Wherever a method is named below, the value is a machine-learned estimate of what it would give, not a calculation or measurement. Some random noise has been added.

At the ML-predicted HSE06 level, the defect-pair binding energy for substitutional Au on the Sn site paired with a vacancy on the Sn sublattice at nearest-neighbour distance in SnO2 (P42/mnm) (remark: all defects neutral) is 1.5 eV.
ML-predicted r2SCAN puts the best-site segregation energy for N at a site normally held by Ge sitting between the Zr2Rh film and the Ge(111) surface (remark: an idealized interface) at -3.1 eV.
Question: For the Sb_Si substitutional defect at the interface between ErSb (rock salt) and SiGe(110) (remark: an idealized interface), what is the interfacial segregation energy (energy at the preferred interface site, taking the semiconductor interior as zero) in ML-predicted r2SCAN? Answer: -1.8 eV.
Estimated segregation energy (final minus initial energy as the dopant leaves the semiconductor interior for the best interface site) for an interface between CaSi and Ge(001) containing the Na interstitial (remark: an idealized interface) (ML-predicted r2SCAN): -1.1 eV.
For reference, the ML-predicted HSE06 pair dissociation energy (energy needed to split the neutral pair into isolated neutral defects) for the nearest-neighbour configuration of a single S atom replacing Si and the Cu-on-Si substitution in silicon is about 2.3 eV.
Here the relaxed work of separation (impurity left on the energetically preferred surface) for the Rh(001)/ZrO2(100) (polar orthorhombic hafnia structure) boundary decorated with 5.8 atoms of N per square nanometre (remark: not checked against measurements) is given by ML-predicted r2SCAN as 0.5 J/m2.
Applied to one N atom in an interstitial position placed at the NbIr-on-SiGe(001) interface (remark: an idealized interface), ML-predicted r2SCAN gives the interface segregation energy (referenced to the dopant inside the semiconductor, negative if the best interface site attracts it) as -2.4 eV.
Estimated relaxed work of separation (impurity left on the energetically preferred surface) for the Ni(001)/MgGa2O4(001) (spinel structure) junction incorporating a sheet density of 4.3e14 Cl atoms per cm² (remark: not checked against measurements) (ML-predicted r2SCAN): about 0.2 J/m².
Density functional theory with ML-predicted r2SCAN puts the relaxed separation energy per unit area for an interface holding Mg at 1.20 monolayer coverage between Sn(100) and B-ended HfB2(0001) (aluminium diboride structure) (remark: not checked against measurements) at 1.4 J/m².
In this work, the interface segregation energy (referenced to the dopant inside the semiconductor, negative if the best interface site attracts it) for the Pd_i defect at the interface of Ge(111) with an overlayer of PtPb4 (remark: an idealized interface) at the ML-predicted r2SCAN level is -1.3 eV.
The ML-predicted r2SCAN interfacial work of separation for the Pb(111)/B-ended TaB2(0001) (aluminium diboride structure) stack with 13.5 atoms of O per square nanometre between the layers (remark: not checked against measurements) is 1.3 J/m2.
According to ML-predicted r2SCAN+rVV10, the work of separation (relaxed, with the impurity staying on whichever surface gives the lower energy) for the interface between Ag(001) and rock salt-type VC(001) containing 5.2 atoms of S per square nanometre (remark: this method has passed no lab check, and failed one on pairs that react) equals 0.8 J/m².
The value we adopt for the ML-predicted HSE06 neutral complex binding energy of the V_La defect as a nearest neighbour of the Zr-on-La substitution in La2O3 (P-3m1) is about 3.6 eV.
The ML-predicted HSE06 value of the defect-pair binding energy (all species neutral, positive for attraction) for substitutional Sc on the Si site immediately neighbouring Al occupying one Ge site in SiGe, ordered as zinc blende (the real alloy is random) is 0.5 eV.
Note that the ML-predicted r2SCAN relaxed interfacial work of separation for Mo(110) deposited over 0.40 ML of C on A-type sesquioxide-type La2O3(0001) (remark: not checked against measurements) is 0.9 J/m².
Evaluating the binding energy of the added interstitial for the vacancy-dopant cluster N3V in germanium after capturing an interstitial Zn atom (remark: all defects neutral) with ML-predicted HSE06 gives 3.3 eV.
For tetragonal SrTiO3 with an extra Sc atom between lattice sites sitting right next to interstitial S, the ML-predicted HSE06 neutral-state binding energy is 3.2 eV.
